Machine-learning estimates for real and hypothetical materials (not first-principles results).

[ML-r²SCAN+rVV10 and r²SCAN] TmNaTe2 (No. 166): hole-polaron mass m_pol = 0.66 m₀
[ML-r²SCAN+rVV10 and r²SCAN] CaBi4Se7 (No. 164): hole-polaron mass m_pol = 0.51 m₀
[ML-r2SCAN] ordered Ga0.75Al0.25P (No. 121): hole-polaron mass m_pol = 0.50 m₀
[ML-r²SCAN+rVV10 and r²SCAN] AlScAg2Se4 (No. 82): hole-polaron mass m_pol = 2.19 m₀